Rough figures, taken from calculations and perturbed at random.

The approximate r²SCAN data give the segregation energy from bulk In₀.₂₅Ga₀.₇₅N for C incorporated on the N sublattice at the In₀.₂₅Ga₀.₇₅N-on-GaN(0001) interface (2.85×10¹⁴ per cm²) as 0.0 eV.
According to approximate HSE06, the ΔE_seg (bulk Si → interface) for Cu_i at the Si₀.₅Ge₀.₅/Si(001) heterointerface (1.69×10¹⁴ per cm²) (remark: another sort of site lies lower; the alloy is an ordered stand-in) equals about -0.08 eV.
Next is Si replacing Ga or In at the interface of In₀.₂₅Ga₀.₇₅As grown on GaAs(001) (1.56×10¹⁴ per cm²), where approximate r²SCAN puts the segregation energy from bulk GaAs at about -0.1 eV.
Approximate r²SCAN | Bi substituting for Ge or Si at the Si/Si₀.₇₅Ge₀.₂₅(001) interface (1.66×10¹⁴ per cm²) (remark: the alloy is an ordered stand-in) | ΔE_seg (bulk Si → interface) | -0.1 eV
The approximate r²SCAN number for the segregation energy from bulk In₀.₅Al₀.₅P of S in place of P at the interface of In0.5Al0.5P on In0.5Ga0.5P(001) (1.55×10¹⁴ per cm²) is 0.01 eV.
Method: approximate r²SCAN; property: segregation energy from bulk GaAs; structure: Si replacing Al or Ga at the interface of AlAs grown on GaAs(001) (0.78×10¹⁴ per cm²); value: about 0.1 eV.
Approximate r²SCAN puts the ΔE_seg (bulk Si → interface) for Si₀.₅Ge₀.₅ on (001) Si with Tl substitution for either Ge or Si at the interface (1.69×10¹⁴ per cm²) (remark: the alloy is an ordered stand-in) at -0.2 eV.
For a system consisting of Mg in place of Al or Ga at the interface of Al0.25Ga0.75As on GaAs(001) (1.56×10¹⁴ per cm²), the approximate HSE06 segregation energy from bulk Al₀.₂₅Ga₀.₇₅As is about 0.0 eV.
